Approximate values from a learned model for known or invented materials:

| Compound | Space group | System | Functional | Remark | Result |
|---|---|---|---|---|---|
| junction between AgNbO₃ and SrZrO₃, coherently strained to (001)-oriented BaHf₀.₇₅Sn₀.₂₅O₃ | - | - | an ML model of a dielectric-dependent hybrid + SOC | this method failed a lab check | hole barrier from the first layer into the second 1.2 eV |
| Fe(110) on CaO(110) (rock salt structure) | - | - | ML-r²SCAN+rVV10 with HSE06 band edges | - | electron barrier 1.8 eV |
| Bi6GeSe10 | R-3m | (0001) surface, from the bulk band edges | ML-HSE06 hybrid DFT | - | ionization energy 5.9 eV |
| LaGe3Ga4 | P4/mmm | - | ML-r2SCAN meta-GGA | - | predicted band gap 0.0 eV |
| bcc Pd | - | Te in dilute solid solution | ML-r2SCAN meta-GGA | - | heat of solution from its element -0.8 eV |
| VTe₂/1L MoSSe (S side down) contact | - | - | ML-r²SCAN+rVV10 with HSE06 band edges | this method failed a lab check | electron barrier 0.5 eV |
| HfNiSn | F-43m | Al on Sn's site | ML-HSE06 hybrid DFT | further charges may be stable | transition level above valence band (0/-1) 0.0 eV |
| monoclinic ordered AuGaSe₁.₅Te₀.₅ | C2, monoclinic | - | ML-r2SCAN meta-GGA | - | hole mass 0.6 m_e |
| P63/mcm Zr5Si3(10-10) on Fm-3m YSb(100) | - | - | ML-r²SCAN+rVV10 | this method failed a lab check | work of separation 2.2 J/m² |
| I4₁/a SrWO₄(001)/P6₃/mmc MoTe₂(0001) stack | - | - | ML-r²SCAN+rVV10 | this method failed a lab check | work of separation 0.3 J/m² |
| triclinic PdTlH₂Cl₈ | P1̄, triclinic | - | ML-r²SCAN+rVV10 | - | hole mass 4 m_e |
| amorphous Si51Y25La18Zr6 oxynitride with 55% N | - | - | ML-r2SCAN meta-GGA | a learned potential made the glass | static dielectric constant 16 |
| SiO₂/HfO₂ (amorphous, oxide dipole layer with Li/Mo = 75/25) | - | - | ML-r2SCAN meta-GGA | a learned potential made the glass; this method failed a lab check; the HfO2 is largely crystalline | threshold shift -0.87 V |
| rhombohedral CrFO₂ | R3̄m, rhombohedral | (011̄8) surface | ML-r²SCAN+rVV10 | - | work function 6.8 eV |
| tetragonal In₂ZnRbP₃ | P4₂/mmc, tetragonal | native Zn interstitial (Znᵢ) | ML-HSE06 hybrid DFT | further charges may be stable | transition level above valence band (+1/0) 1.0 eV |
| Fe3Ge2 | P4/mbm | - | ML-r2SCAN meta-GGA | - | phonon-limited resistivity at 300 K 48 μΩ cm |